Predictions of a model fitted to DFT (not simulated directly)

Formula  Space group  System  Functional  Remark  Result
crystalline Zr3Hf/ZrO2 interface, interfacial oxygen 4.5 nm⁻²  -  -  ML-r²SCAN  a learned potential made the glass  unrelaxed work of separation 3.7 J/m²
CoNi3O6  P-1, #2  -  ML-r²SCAN  -  estimated band gap 0.0 eV
orthorhombic RuGa2(010)/rhombohedral InSe(0001) junction  -  -  ML-r2SCAN+rVV10 with HSE06 band edges  -  valence offset (film less substrate) 1.2 eV
SrGaF5  I-42d  -  ML-HSE06, on the structure from r2SCAN+U  -  electronic permittivity 2.0
Au2Ca8Ir  C2/m, #12  -  ML-r2SCAN+rVV10  -  energy of formation -0.4 eV per atom
IrLaMg2Rh2Sc2  Cm, #8  -  ML-r²SCAN  -  estimated band gap 0.0 eV
Ti2V2C3  R-3m  -  ML-r²SCAN  -  shear modulus 149 GPa
CuInSSe2Sn  Cmcm, #63  -  ML-r²SCAN  -  estimated band gap 0.6 eV
Fe–Se glass (35 at.% Fe and 65 at.% Se)  -  -  ML-r2SCAN+rVV10  a learned potential made the glass  density 5.0 g/cm³
W-Al-Zr-O-N glass (cation ratio W:Al:Zr = 56:29:15, N/(N+O) = 0.5)  -  -  ML-r2SCAN+rVV10  a learned potential made the glass  formation energy -1.8 eV/atom
GaAs0.25Sb0.75/AlP0.375Sb0.625, pseudomorphic on InP(001)  -  -  ML-HSE06+SOC  this method failed a lab check  electron barrier from the first layer into the second 0.1 eV
AcBr3  P63/m  (10-10) surface  ML-r²SCAN  -  ionization potential 7.4 eV
FrNa2NpO5  Immm, #71  -  ML-r²SCAN  -  estimated band gap 1.2 eV
In7Li3P8  I-4m2, #119  (001)-oriented surface  ML-r2SCAN+rVV10  -  ionization potential 4.4 eV
BRhV  Cmcm, #63  -  ML-r²SCAN  -  estimated band gap 0.0 eV
C14H22CuN4O10  P-1, #2  -  ML-r2SCAN+rVV10  -  shear modulus 9 GPa
1T-PdTe2(0001)/C-type Gd2O3(110)  -  -  ML-r2SCAN+rVV10  this method failed a lab check  work of separation 0.5 J/m²
SnNO3F  P21/c  F vacancy, in the growth that favours it most  ML-r2SCAN+rVV10 with HSE06 band edges  further charges may be stable  formation energy with Fermi level in mid gap 1.3 eV
Hf2KS6  Amm2, #38  -  ML-r2SCAN+rVV10  -  bulk modulus 38 GPa
Ba3S12Sn5  Ia-3d, #230  neutral tin vacancy, Sn-rich regime  ML-r2SCAN+rVV10  -  defect formation energy 1.1 eV
trigonal CaSb2O6(10-12)/trigonal Ge2Sb2Te5(0001) junction  -  -  ML-r2SCAN+rVV10 with HSE06 band edges  -  valence offset (film less substrate) -3.6 eV
Al2CuSe4  P4/nnc, #126  neutral selenium vacancy, Se-rich regime  ML-r²SCAN  -  defect formation energy 1.8 eV
CoO12ScTa4V2  Cmcm, #63  -  ML-GGA-PBEsol  -  estimated band gap 0.0 eV
Ru3Ir/Al2O3 interface  -  -  ML-r²SCAN  a learned potential made the glass; this method failed a lab check  effective work function 4.6 eV
Ti–Si–Se glass (21 at.% Ti, 11 at.% Si and 68 at.% Se)  -  -  ML-r2SCAN+rVV10  a learned potential made the glass  density 4.0 g/cm³
B7Be2N7Te3Zn  C2/m, #12  temperature: 300  ML-r²SCAN  -  mean lattice thermal conductivity with one isotope of each element at 300 K by the Boltzmann equation in r2SCAN 31 W/(m K)
InMgRbSb2  C2/m, #12  -  ML-r2SCAN+rVV10  -  mean electron mass 0.19 electron masses
amorphous As43Sn33Si17Ge7 oxide  -  -  ML-r²SCAN  a learned potential made the glass  static dielectric constant 9
amorphous W54Ag24Se22  -  -  ML-r²SCAN  a learned potential made the glass  static dielectric constant 19
tetragonal ZnF2(100)/tetragonal SrAu2O4(112) junction  -  -  ML-r2SCAN+rVV10 with HSE06 band edges  -  valence offset (film less substrate) -2.4 eV
Ca8MgO35Ta16TiZn  P-1, #2  -  ML-r²SCAN  -  electronic permittivity by r2SCAN 6.4
Si–Te–Se glass (37 at.% Si, 13 at.% Te and 50 at.% Se)  -  -  ML-r²SCAN  a learned potential made the glass  static dielectric constant 6.8